| formula | space group | functional | elastic modulus c$_{66}$ [GPa] |
|---|---|---|---|
| C6H4Br2AgSe2S | P21/m | ML-r2SCAN+rVV10 | 6.2 |
| C$_{14}$H$_{14}$AgClN$_4$O$_6$ | C2/c, no. 15 | ML-r2SCAN+rVV10 | 6.3 |